Values estimated by a neural network for real and hypothetical materials (not first-principles results).

formula  theory  φ$_{Bn}$ [eV]
litharge-type PbO(001)–Ru(0001) interface  ML-r2SCAN+rVV10 with HSE06 band edges  0.62
delafossite-type CuAlO$_{2}$(01$\bar{1}$2)–Ga(010) interface  ML-r2SCAN+rVV10 with HSE06 band edges  1.73
ilmenite-type MgTiO$_{3}$(10$\bar{1}$4)–Pb(001) interface  ML-r2SCAN+rVV10 with HSE06 band edges  0.95
scheelite-type BaWO$_{4}$(001)–Pb(001) interface  ML-r2SCAN+rVV10 with HSE06 band edges  2.06
SrO-ended cubic perovskite-type SrTiO$_{3}$(001)–Zn(0001) interface  ML-r2SCAN+rVV10 with HSE06 band edges  0.80
Al$_{2}$O$_{3}$(100) (β-gallia type)–Pt$_{3}$Sn(111) interface  ML-r2SCAN+rVV10 with HSE06 band edges  3.44
wolframite-type InTaO$_{4}$($\bar{1}$11)–Cr(110) interface  ML-r2SCAN+rVV10 with HSE06 band edges  1.41
Os(0001) on TiO2(110) (brookite structure)  ML-r2SCAN+rVV10 with HSE06 band edges  0.59
GeO$_{2}$(0001) (quartz type)–Pt(111) interface  ML-r2SCAN+rVV10 with HSE06 band edges  1.16
pseudobrookite-type Ta$_{3}$N$_{5}$(110)–K(110) interface  ML-r2SCAN+rVV10 with HSE06 band edges  -0.06
Pd(111) on MgF2(100) (rutile structure)  ML-r2SCAN+rVV10 with HSE06 band edges  3.25
Ta(110) on LiNbO3(11−20) (lithium niobate structure)  ML-r2SCAN+rVV10 with HSE06 band edges  0.77
Zr-ended orthorhombic perovskite-type CaZrO$_{3}$(010)–Nb(110) interface  ML-r2SCAN+rVV10 with HSE06 band edges  1.60
SnO2-ended cubic perovskite-type BaSnO$_{3}$(001)–NiAl(110) interface  ML-r2SCAN+rVV10 with HSE06 band edges  -0.31
B-type pentoxide-type Ta$_{2}$O$_{5}$(100)–Ce(111) interface  ML-r2SCAN+rVV10 with HSE06 band edges  0.62
β-YF3-type YF$_{3}$(010)–Bi(0001) interface  ML-r2SCAN+rVV10 with HSE06 band edges  3.72
calcite-type MgCO$_{3}$(10$\bar{1}$4)–TiAl(101) interface  ML-r2SCAN+rVV10 with HSE06 band edges  2.15
rutile-type ZnF$_{2}$(110)–Pd(111) interface  ML-r2SCAN+rVV10 with HSE06 band edges  1.90
rock salt-type NaCl(110)–Pd(111) interface  ML-r2SCAN+rVV10 with HSE06 band edges  3.08
Sr-ended orthorhombic perovskite-type SrSnO$_{3}$(010)–Os(0001) interface  ML-r2SCAN+rVV10 with HSE06 band edges  0.52
SiO$_{2}$(001) (α-cristobalite type)–V(110) interface  ML-r2SCAN+rVV10 with HSE06 band edges  2.88
C(001) (diamond type)–W(110) interface  ML-r2SCAN+rVV10 with HSE06 band edges  4.23
X2 oxyorthosilicate-type Y$_{2}$SiO$_{5}$(001)–TiAl(101) interface  ML-r2SCAN+rVV10 with HSE06 band edges  2.40
Bi(0001) on CaF2(110) (fluorite structure)  ML-r2SCAN+rVV10 with HSE06 band edges  4.99